Calculated results with some random noise added

Compound  Symmetry  Case  Theory  Remark  Result
m-zirconia  -  complex of Cl at the O position and Hf at the Zr position (Cl_O–Hf_Zr)  approximate HSE06  Cl_O–Hf_Zr(+3) has rearranged away from the named sites; the host may rearrange around Cl_O–Hf_Zr(+3)  (+3/+1) defect level above the top of the valence band 0.44 eV
ZrSiO₄ (zirconium silicate)  I4₁/amd  complex of a Zr vacancy and H at an interstitial site (V_Zr–Hᵢ)  approximate HSE06  v_Zr(-4) may not be converged  complex binding energy for V_Zr′′′′ + Hᵢ• → (V_Zr-Hᵢ)′′′ (energy released on pairing) 3.32 eV
hexagonal lanthanum oxide  P-3m1  complex of Si at the La position and Si at the La position (Si_La–Si_La)  approximate HSE06  -  complex binding energy for Si_La• + Si_La• + h⁺ → (Si_La-Si_La)••• (energy released on pairing) 0.52 eV
CaF2  Fm-3m  Li migration by the vacancy mechanism, fluorite-type, on Ca's site, paired with a vacancy of Ca, charge -3  approximate r²SCAN  The guest and the vacancy have formal charges of one sign, so they may repel, and be kept together only by the definition  ΔEm for 3D migration 2.15 eV
GaN (gallium nitride)  -  complex of Cd at the Ga position and P at the N position (Cd_Ga–P_N)  approximate HSE06  Cd_Ga–P_N can rearrange into a lower defect  complex binding energy for neutral defects (energy released on pairing) 0.78 eV
HfZrO₄ (HZO)  Pc  complex of Sr at the Hf position and Ti at the Hf position (Sr_Hf–Ti_Hf), ordered alloy structure  approximate HSE06  -  complex binding energy for Fermi level at the conduction band minimum (energy released on pairing) -0.34 eV
rhombohedral lanthanum aluminate  -  diffusion of the S_O-V_O complex, q = +2  approximate r²SCAN  -  ΔEm for 3D migration 1.05 eV
tetragonal strontium titanate  -  diffusion of interstitial Ca, q = +2  approximate r²SCAN  -  ΔEm for 3D migration 1.2 eV